Estimates from a network trained on simulations for real and hypothetical materials (not calculations).

With ML-r²SCAN, we obtain for KZn14GaMo9O43 in P-1 (at 300 K) a κL at 100 nm grain size of 1.05 W/(m K).